Estimated by a model fitted to DFT

According to surrogate DFT-HSE06, a defect pair of Al-site Fe and Al-site Sn in w-aluminum nitride has a pairing energy for EF at the VBM (positive if bound) of -0.41 eV.

According to ML-DFT-HSE06, a defect pair of In-site Na and In-site Ti in cubic indium oxide (remark: shallow levels aren't counted) has a charge-state transition level (+/0) referenced to the VBM of 0.48 eV.

According to ML-DFT-HSE06, a defect pair of W-site Re and W-site Ti in tungstenite (tungsten disulfide) [P6_3/mmc, No. 194] (remark: shallow levels aren't counted) has a charge-state transition level (0/-) referenced to the VBM of 0.19 eV.

At the surrogate DFT-HSE06 level, interstitial Li next to interstitial N in monoclinic HfO2 [P21/c] (remark: shallow levels aren't counted) shows a charge-state transition level (3+/2+) under the CBM of 3.9 eV.

According to surrogate DFT-HSE06, a defect pair of Si-site Ca and antisite N on the O sublattice in sinoite (disilicon dinitride oxide) has a pairing energy for neutral pair from neutral constituents (positive if bound) of 1.57 eV.

At the surrogate DFT-HSE06 level, a defect pair of Hf-site Sr and a Fe interstitial defect in monoclinic HZO [Pc, No. 7] (chemically ordered alloy) shows a pairing energy for Sr_Hf′′ + Fe_i^{×} → (Sr_Hf–Fe_i)′′ (positive if bound) of 0.33 eV.

At the ML-estimated DFT-HSE06 level, interstitial Zr diffusion in cubic boron arsenide [F-43m, No. 216] (zinc-blende, +1 charge state) shows a migration barrier of 3.05 eV.

According to ML-predicted DFT-HSE06, Ti on Zr's site next to Zn on Zr's site in ZrSiO4 [I41/amd] (remark: shallow levels aren't counted) has a charge-state transition level (-/2-) referenced to the VBM of 1.23 eV.

According to surrogate DFT-HSE06, a defect pair of Sc-site W and a Sc monovacancy in cubic scandium oxide [Ia-3, No. 206] has a pairing energy for W_Sc^{•••} + V_Sc′′′ → (W_Sc–V_Sc)^{×} (positive if bound) of 2.9 eV.

At the ML-estimated DFT-HSE06 level, a defect pair of Ga-site Cu and an O monovacancy in β-gallium oxide (remark: shallow levels aren't counted) shows a charge-state transition level (2+/+) referenced to the VBM of 0.82 eV.

At the surrogate DFT-r2SCAN level, Mn migration by the vacancy mechanism in Al2O3 [C2/m] (θ-phase, on Al's site, paired with a vacancy of Al, charge -3) shows a migration barrier of 2.48 eV.

According to ML-predicted DFT-r2SCAN, interstitial Mn diffusion in cubic germanium [Fd-3m, No. 227] (diamond-cubic, +2 charge state) has a migration barrier of 0.48 eV.